These calculated values have been blurred a little, so none is exact

1. 4H-SiC (P63mc), vacancy of Si next to interstitial O: approximate HSE06 (remark: v_Si–O_i(-2) can rearrange into a lower defect; v_Si–O_i can rearrange into a lower defect) -1/-2 charge-state transition energy above the VBM 2.75 eV
2. monoclinic HfO2, Sr at a site normally held by Hf in the first coordination shell of Ta at a site normally held by Hf: approximate HSE06 (remark: the host may rearrange around Sr_Hf–Ta_Hf(+1)) transition level for +1/0 relative to the VBM 0.38 eV
3. Hf0.5Zr0.5O2 in hafnia's polar orthorhombic form, with Hf and Zr in alternate (001) planes, W-on-Hf substitution in the first coordination shell of substitutional Y on the Zr site: approximate HSE06 thermodynamic 0/-1 level above the valence band 3.29 eV